ML-r²SCAN+U predicts that FeGeVO₅ (space group C2/c) has a specific heat capacity at constant volume cV (T = 298 K) of 0.57 J/(g K).
ML-r²SCAN predicts that SrAu₂Ge₂ (space group I4/mmm) has a specific heat capacity at constant volume cV (T = 298 K) of 0.19 J/(g K).
ML-r²SCAN+U predicts that GaGeVO₆ (space group P4₂nm) has a specific heat capacity at constant volume cV (T = 298 K) of 0.56 J/(g K).
ML-r²SCAN predicts that RbSmP4O12 (space group C2/c) has a specific heat capacity at constant volume cV (T = 298 K) of 0.53 J/(g K).
ML-r²SCAN+rVV10 gives FrYCdTe₃ (space group Cmcm) a specific heat capacity at constant volume cV (T = 298 K) of 0.19 J/(g K).
ML-r²SCAN gives C₂₆H₄₀P₂ (space group P1̄) a specific heat capacity at constant volume cV (T = 298 K) of 1.3 J/(g K).
ML-r²SCAN+rVV10 predicts that Sr₂AgP (space group R3̄m) has a specific heat capacity at constant volume cV (T = 298 K) of 0.30 J/(g K).
ML-r²SCAN gives Rb₄Al₃Ge₃O₁₂I (space group P4̄3n) a specific heat capacity at constant volume cV (T = 298 K) of 0.45 J/(g K).
ML-r²SCAN gives CaNi₂P₂ (space group I4/mmm) a specific heat capacity at constant volume cV (T = 298 K) of 0.51 J/(g K).
ML-r²SCAN+rVV10 predicts that NaLiSc2Sb2Te10 (space group R3m) has a specific heat capacity at constant volume cV (T = 298 K) of 0.24 J/(g K).
ML-r²SCAN+rVV10 gives BaLaAuTe₃ (space group Pnma) a specific heat capacity at constant volume cV (T = 298 K) of 0.17 J/(g K).
ML-r²SCAN+rVV10 predicts that Bi3YS6 (space group P21/m) has a specific heat capacity at constant volume cV (T = 298 K) of 0.26 J/(g K).
ML-r²SCAN predicts that Al2N (space group P63/mmc) has a specific heat capacity at constant volume cV (T = 298 K) of 0.83 J/(g K).
ML-r²SCAN+rVV10 gives GaGeAsSe (space group P3m1) a specific heat capacity at constant volume cV (T = 298 K) of 0.31 J/(g K).
ML-r²SCAN+rVV10 gives Cd4Te3S (space group Pmn21) a specific heat capacity at constant volume cV (T = 298 K) of 0.22 J/(g K).
ML-r²SCAN predicts that MgGa₂PdN₄ (space group I4̄2m) has a specific heat capacity at constant volume cV (T = 298 K) of 0.45 J/(g K).
ML-r²SCAN predicts that YTeF (space group P4/nmm) has a specific heat capacity at constant volume cV (T = 298 K) of 0.30 J/(g K).
ML-r²SCAN gives ZnAl4O7 (space group C2/c) a specific heat capacity at constant volume cV (T = 298 K) of 0.70 J/(g K).
ML-r²SCAN gives SrPtSm₂ (space group Cmcm) a specific heat capacity at constant volume cV (T = 298 K) of 0.16 J/(g K).
ML-r²SCAN predicts that PbZrO₄ (space group I4₁md) has a specific heat capacity at constant volume cV (T = 298 K) of 0.33 J/(g K).
ML-r²SCAN gives zinc diarsenide (space group P2₁/c) a specific heat capacity at constant volume cV (T = 298 K) of 0.32 J/(g K).
ML-r²SCAN predicts that orthorhombic lithium gallium selenide has a specific heat capacity at constant volume cV (T = 298 K) of 0.39 J/(g K).
ML-r²SCAN predicts that Na₄Al₃Pt₃O₁₂I (space group P4̄3n) has a specific heat capacity at constant volume cV (T = 298 K) of 0.40 J/(g K).
ML-r²SCAN predicts that NaPb₂ScO₆ (space group C2/c) has a specific heat capacity at constant volume cV (T = 298 K) of 0.35 J/(g K).